Estimates for ideal, clean interfaces

film of YPt3(100) on cubic CsPbBr3(100) by ML-r2SCAN+rVV10 (remark: this method failed a lab check: work of separation) -> ideal work of separation (W_sep) 1.41 J m-2
film of Co2Si(001) on LaTe(100) by ML-r2SCAN+rVV10 -> ideal work of separation (W_sep) 2.13 J m-2